Surrogate-model predictions

- m-ZrO₂, Co-Lu pair (Coᵢ–Lu_Zr): estimated HSE06 association energy for Lu_Zr[-] + Coᵢ[2+] ⇌ (Lu_Zr-Coᵢ)[+] (positive means attraction) 0.59 eV
- cubic In₂O₃, Sr-Al pair (Sr_In–Al_In): ML-HSE06 association energy for EF at the CBM (positive means attraction) 0.18 eV
- ordered zinc blende InGaAs₂ (space group P4̄m2), Mn hopping between interstitial positions, charge state 0: estimated r2SCAN migration barrier 0.34 eV
- Ge-I, N-Te pair (Nᵢ–Te_Ge): surrogate HSE06 association energy for neutral defects (positive means attraction) 1.29 eV